Surrogate-model predictions

| compound | case | theory | result |
|---|---|---|---|
| α-quartz GeO2 | Ga atom occupying a Ge site paired with S substituting for O | ML-estimated HSE06 | binding energy for E_F pinned at the host's own trapped hole's level 3.35 eV |
| zinc-blende GaAs | Ba substituting for Ga next to an O_i interstitial | ML-HSE06 | complex binding energy for total charge -1 0.35 eV |
| wurtzite BeO | N on O's site next to Si on O's site | surrogate HSE06 | complex binding energy with E_F at mid-gap 0.92 eV |
| zinc-blende AlAs | Ag on Al's site next to Se on As's site | estimated HSE06 | binding energy evaluated at the conduction band's bottom 1.12 eV |